Approximate values from a learned model for known or invented materials (not calculations).

- U3Zr5N8 (R-3m): ML-DFT-r2SCAN estimated bandgap 0.00 eV
- Pt₃MgSn (P4mm): ML-r2SCAN+rVV10 estimated bandgap 0.00 eV
- SnNb₄O₁₂ (P1): ML-r2SCAN+U estimated bandgap 2.94 eV
- CaHf₂N₃ (Amm2): ML-DFT-r2SCAN estimated bandgap 0.00 eV